Estimates from a network trained on simulations for known or invented materials (not first-principles results):

ML-HSE06+SOC run on interface of indium phosphide with In0.5Al0.5As0.8125P0.1875, strained to AlAs (001) (remark: this method failed a lab check) finished: conduction-band edge of In0.5Al0.5As0.8125P0.1875 above that of InP = 0.4 eV
ML-HSE06+SOC run on interface of Cd0.3125Mg0.6875S0.9375Se0.0625 with InxAl1−xAs (x = 0.125), strained to GaAs (001) (remark: this method failed a lab check) finished: conduction-band edge of In0.125Al0.875As above that of Cd0.3125Mg0.6875S0.9375Se0.0625 = 0.2 eV